Estimated by a model fitted to DFT

With ML-HSE06, we obtain for Cu on Si's site next to Zn on Si's site in α-quartz SiO2 in P3221 (remark: shallow levels aren't counted) a transition level ε(+/0) measured from the VBM of 0.46 eV.
With ML-predicted HSE06, we obtain for a lithium–oxygen defect pair ($\mathrm{Li_{Hf}}$–$\mathrm{O_{i}}$) in m-HfO$_2$ (remark: shallow levels aren't counted) a transition level ε(0/-) measured from the VBM of 1.32 eV.
Calculations on a lithium–nitrogen defect pair ($\mathrm{Li_{i}}$–$\mathrm{N_{i}}$) in monoclinic ZrO$_2$ in P2$_1$/c with ML-predicted HSE06 (remark: shallow levels aren't counted) yield a transition level ε(3+/2+) measured from the VBM of 1.81 eV.
Calculations on a titanium–titanium defect pair ($\mathrm{Ti_{Si}}$–$\mathrm{Ti_{Si}}$) in β-Si$_3$N$_4$ with estimated HSE06 (remark: shallow levels aren't counted) yield a transition level ε(0/-) measured from the VBM of 3.34 eV.
Calculations on a barium–fluorine defect pair ($\mathrm{Ba_{Al}}$–$\mathrm{F_{i}}$) in alpha-Al$_2$O$_3$ with ML-estimated HSE06 (remark: shallow levels aren't counted) yield a transition level ε(-/2-) measured from the VBM of 2.52 eV.
With ML-estimated HSE06, we obtain for a zirconium–potassium defect pair ($\mathrm{Zr_{Al}}$–$\mathrm{K_{i}}$) in wurtzite AlN in P6$_3$mc (remark: shallow levels aren't counted) a transition level ε(0/-) measured from the VBM of 5.42 eV.
With ML-estimated HSE06, we obtain for a zinc–carbon defect pair ($\mathrm{Zn_{Si}}$–$\mathrm{C_{i}}$) in 4H-SiC in P6$_3$mc (remark: shallow levels aren't counted) a transition level ε(+/0) measured from the VBM of 0.68 eV.